Learned estimates of DFT results for known or invented materials (not simulated directly)

[ML-DFT-HSE06] Fr2NbIBr5 [I4mm]: estimated band gap = 1.38 eV
[ML-DFT-HSE06] monoclinic RaGd2F8 (radium gadolinium fluoride) [C2/m, monoclinic]: estimated band gap = 9.12 eV
[ML-DFT-HSE06] hexagonal AlAu3 intermetallic [P63/mcm, hexagonal]: estimated band gap = 0.00 eV
[ML-DFT-HSE06] tetragonal Cd2BeTe3 (cadmium beryllium telluride) [P42/mnm, tetragonal]: estimated band gap = 2.25 eV
[ML-DFT-HSE06] Ca3I4Br2 [P212121]: estimated band gap = 5.00 eV
[ML-DFT-HSE06] monoclinic K2La2ZrSe6 (potassium lanthanum zirconium selenide) [C2/m, monoclinic]: estimated band gap = 2.46 eV
[ML-DFT-HSE06] monoclinic (H3O)4(SO4)2·9H2O [Cm, monoclinic]: estimated band gap = 7.27 eV
[ML-GW (G₀W₀@r²SCAN)] orthorhombic GaBa9Si20PC14 [Cmm2, orthorhombic]: estimated band gap = 0.83 eV
[ML-DFT-HSE06] triclinic Cs2PdS2O8 [P-1, triclinic]: estimated band gap = 3.91 eV
[ML-DFT-HSE06] monoclinic BaTa2O6 (barium metatantalate) [C2/m, monoclinic]: estimated band gap = 5.77 eV
[ML-G0W0 with spin-orbit coupling] Sc2In3BiS6 [P-3]: estimated band gap = 1.03 eV
[ML-DFT-HSE06] rhombohedral Cr8ZrMo7F48 (chromium zirconium molybdenum fluoride) [R-3, rhombohedral]: estimated band gap = 1.74 eV